Estimated by a model fitted to DFT

Within ML-predicted HSE06, a W–Hf defect pair (W$_{Hf}$–Hf$_{i}$) in baddeleyite-type hafnia (remark: shallow levels aren't counted) is found to have a (2+/+) charge transition level below the CBM of 1.59 eV.